Estimates, from a fitted model

Columns: ML-estimated lattice thermal conductivity [W/(m K)]; ML-estimated Debye temperature [K]; ML-estimated thermal conductivity k [W/(m K)]
In6PtRu: 1.0, 230, 3.54
tetragonal Ag2MgGeTe4 (No. 121): 0.67, 170, 0.81
Sr14Zn3As12: 1.3, 250, 1.40
cubic ScCa0.8Au0.2Sn (No. 216): 3.0, 290, 5.6
CeSr3As3: 1.5, 240, 1.29
Ge2.14Sb1.996Te4.639Pb0.2228In0.0023: 0.61, 190, 0.72
SnNiBa: 1.7, 190, 1.70
CuMnP2: 4.8, 440, 10.1
tetragonal CoS4Bi2 (No. 140): 1.7, 200, 0.97
Mn2Ge0.1Sb0.9: 2.2, 250, 3.25
Fe4ZnAs12: 4.5, 410, 3.38
TiP6Pd6Ru: 2.8, 290, 4.17
MnSc3Se6: 3.0, 260, 2.42
Bi2Mg2Sr: 4.0, 230, 3.82
VGeCo3: 8, 380, 4.79
CuMoSeO: 2.6, 240, 2.27
Eu0.48Sr0.48Fe4Sb11.94: 1.5, 280, 1.69
tetragonal Y4SiS3 (No. 139): 10, 380, 23.8
MgTiCo2As2: 4.9, 360, 5.2
Ge1.01Te0.97Se0.03: 1.7, 210, 1.57
Bi2Zn2Ba: 1.5, 180, 1.48
Cu0.31Ag0.69LaTe2 (I-42d): 0.63, 200, 0.76
Re2Mo3O3: 13, 410, 17.1
S3SiGe: 3.3, 250, 2.61
Nb0.85Co0.92Ir0.08Sb: 3.8, 360, 5.3
Sr0.893Eu0.047Fe4Sb12.08: 1.7, 290, 1.81
Na4BeP2: 1.9, 330, 2.86
Pt5Al2Sc: 3.5, 300, 28.5
Nb0.344La0.516CoSb: 3.7, 300, 5.3
Ba3Ge2As4: 1.2, 230, 1.38
Sn2SrMg4P6: 2.6, 350, 1.73
GePTe3: 1.0, 180, 1.02